Neural-network predictions for real and hypothetical materials

According to ML-DFT-r2SCAN, Rh2BiIr (P-6m2, No. 187) has a min. plasma freq. of 4.12 eV. According to ML-DFT-r2SCAN, ordered SrMg3Al0.5In0.5 (R-3m, No. 166) has a min. plasma freq. of 2.71 eV.